Estimated by a model fitted to DFT

ML-r2SCAN+rVV10 gives the cubic lanthanum dihydride (111)/cubic TbHg(110) interface a separation work of 1.64 J m-2.
ML-r2SCAN+rVV10 predicts that the cubic silver oxide (110)/β-BeO$_2$H$_2$(001) interface has a separation work of 0.77 J m-2.
ML-r2SCAN+rVV10 predicts that the cubic SrMg(111)/rhombohedral RbTmO$_2$(0001) interface (remark: this method failed a lab check: work of separation) has a separation work of 0.17 J m-2.
ML-r2SCAN+rVV10 predicts that the A15 Nb$_3$Au(111)/hexagonal indium nitride (0001)A interface (remark: this method failed a lab check: work of separation) has a separation work of 3.8 J m-2.
ML-r2SCAN+rVV10 gives the hexagonal tungsten diselenide (0001)/wolframite-type zinc tungstate (110) interface a separation work of 0.34 J m-2.
ML-r2SCAN+rVV10 predicts that Fd-3m YIr2(111) on I4/mmm In(001) has a separation work of 2.91 J m-2.
ML-r2SCAN+rVV10 gives the CrSi2-type niobium digermanide (10$\bar{1}$0)/cubic thorium dioxide (110) interface (remark: this method failed a lab check: work of separation) a separation work of 1.49 J m-2.
ML-r2SCAN+rVV10 gives the hexagonal Ta$_2$AlC(0001)/rhombohedral iridium trifluoride (01$\bar{1}$2) interface (remark: this method failed a lab check: work of separation) a separation work of 3.38 J m-2.
ML-r2SCAN+rVV10 predicts that the tetragonal La$_2$Pd$_2$O$_5$(100)/monoclinic ScAl$_3$N$_4$(010) [wurtzite (11-20)] interface has a separation work of 1.28 J m-2.
ML-r2SCAN+rVV10 gives the CsCl-type TiTc(100)/tetragonal bismuth oxybromide (001) interface (remark: this method failed a lab check: work of separation) a separation work of 0.69 J m-2.
ML-r2SCAN+rVV10 gives the hexagonal tungsten mononitride (0001)/cubic vanadium nitride (100) interface a separation work of 3.57 J m-2.
ML-r2SCAN+rVV10 gives the tetragonal platinum(II) sulfide (110)/zircon-type calcium chromate (110) interface a separation work of 0.61 J m-2.
ML-r2SCAN+rVV10 gives the MAX-phase Zr$_2$InN(0001)/tetragonal copper cadmium tin sulfide (001) interface (remark: this method failed a lab check: work of separation) a separation work of 3.37 J m-2.
ML-r2SCAN+rVV10 predicts that the D0a Cu$_3$Al(001)/cubic potassium zinc fluoride (100) interface (remark: this method failed a lab check: work of separation) has a separation work of 1 J m-2.
ML-r2SCAN+rVV10 gives R-3m RbTmS2(0001) on C2/m BiSe2(10-1) a separation work of 0.61 J m-2.
ML-r2SCAN+rVV10 predicts that the tetragonal BaNb$_4$O$_6$(100)/cubic lanthanum nitride (100) interface (remark: this method failed a lab check: work of separation) has a separation work of 2.17 J m-2.